Rough figures, taken from calculations and perturbed at random.

For the band offset VBM(KYS2) − VBM(SrY2O4) for R-3m KYS2(0001) on Pnma SrY2O4(100), the approximate r²SCAN+rVV10 with HSE06 band edges value is about 0.89 eV.
For a C–O defect pair (C_N–O_i) in beta-Si3N4, the E_b for neutral pair from neutral constituents (positive if bound) at the approximate HSE06 hybrid DFT level of theory is 2.12 eV.
In approximate r2SCAN meta-GGA, the metastable (0/-) charge transition level above the VBM associated with Y on Zr's site next to Y on Zr's site in monoclinic ZrO2 (P21/c) is about 0.13 eV.
Using approximate HSE06 hybrid DFT, we find that the E_b for neutral pair from neutral constituents (positive if bound) for a C–Na defect pair (C_Si–Na_i) in diamond cubic Si (Fd-3m) (remark: the host may rearrange around C_Si–Na_i(0)) is about 0.00 eV.
With approximate r²SCAN with HSE06 band edges, the p-type Schottky barrier for AuCu on SiGe(001) (remark: this method failed its lab check) is about 0.12 eV.
The impurity energy in bulk Si0.5Ge0.5 relative to bulk silicon obtained with approximate r2SCAN meta-GGA for substitutional Se on Ge or Si sites at the Si0.5Ge0.5/Si(110) interface (1.19 x 10^14 cm^-2) (remark: the alloy is an ordered stand-in) is about -0.05 eV.
When Te in place of As at the interface of In0.25Ga0.75As on GaAs(001) (1.56×10¹⁴ per cm²) is treated with approximate r2SCAN meta-GGA, the interfacial segregation energy relative to bulk In0.25Ga0.75As is about 0.14 eV.
The p-type Schottky barrier for a film of Ni3Sn4 on GaSb(001) (remark: this method failed its lab check), according to approximate r²SCAN with HSE06 band edges, is about 0.09 eV.
Note that the approximate r2SCAN meta-GGA (-/2-) charge transition level above the VBM for an As–vacancy defect pair (AsGe–VGe) in Ge-I is -0.25 eV.
This section concerns a-Ti0.50(Si,Ge)0.50/Si0.5Ge0.5 contact sample 4 with interstitial B in the film (site 3, neighbors: 1 Ti, 2 Ge, 1 Si), whose ΔE_seg (bulk reference) in approximate HSE06 with spin–orbit coupling is -0.56 eV.
In the case of a C–F defect pair (C_i–F_i) in 4H-SiC (remark: the host may rearrange around C_i–F_i(+3); the host may rearrange around C_i–F_i(+1)), the (3+/+) charge transition level below the CBM from approximate HSE06 hybrid DFT is 2.30 eV.
The approximate r2SCAN meta-GGA prediction for the metastable (4+/3+) charge transition level above the VBM of a N–vacancy defect pair (NO–VO) in bixbyite In2O3 (remark: the host may rearrange around N_O–v_O(+4)) is about 0.2 eV.
For an Au–H defect pair (Au_Si–H_i) in Si-I, the E_b for Au_Si⁻ + H_i⁻ -> (Au_Si-H_i)²⁻ (positive if bound) at the approximate HSE06 hybrid DFT level of theory is about 0.88 eV.
System: the junction between Sn0.125Si0.875 and Ge0.875Si0.125 (substrate: Si0.0625Ge0.9375(001)); functional: approximate HSE06 with spin–orbit coupling; band offset CBM(Si0.125Ge0.875) − CBM(Si0.875Sn0.125): 0.4 eV.
We report the approximate HSE06 with spin–orbit coupling band offset CBM(AlP) − CBM(Al0.5625Ga0.4375P) for the junction between Ga0.4375Al0.5625P and AlP (substrate: AlP(001)) as about -0.31 eV.
The unrelaxed interfacial cleavage energy that approximate r²SCAN+rVV10 assigns to 1L h-BN supported on Sn(101) is about 0.56 J/m².
